ML-r2SCAN+rVV10 predicts that Sr3Ni2Al9 (space group Immm) has an energy of formation of -0.29 eV per atom.
ML-RPBE predicts that the (010) facet of Cu2NiSn (space group Pmn21) has an adsorption energy of CO by RPBE of -1.00 eV.
ML-r2SCAN and HSE06 predicts that Sr2Np2O7 (space group P21/m) has an electronic permittivity of 4.03.
ML-r2SCAN+rVV10 with HSE06 band edges predicts that K2Se (111) on a Bi12GeO20 (100) substrate has a valence offset (film less substrate) of 0.95 eV.
ML-r2SCAN+rVV10 gives a-Mg0.23Sb0.11Te0.32Se0.34 (remark: a learned potential made the glass) a formation energy of -0.49 eV/atom.
an ML model of a dielectric-dependent hybrid + SOC predicts that the interface of β-Al0.25In0.25Ga1.5O3 with β-AlInxGa1−xO3 (x = 0.25), coherently strained to (001)-oriented β-AlIn0.5Ga0.5O3 (remark: this method failed a lab check) has an electron barrier from the first layer into the second of 0.50 eV.
ML-DD-RSH-CAM predicts that Al_Mg in MgCd2ZnTe4 (space group I-4) (remark: further charges may be stable) has a transition level above valence band (+1/0) of 2.56 eV.
ML-r2SCAN+U predicts that the (111) facet of Li4Co3Mn5O16 (space group P2/m) has a surface energy of 1.26 J/m².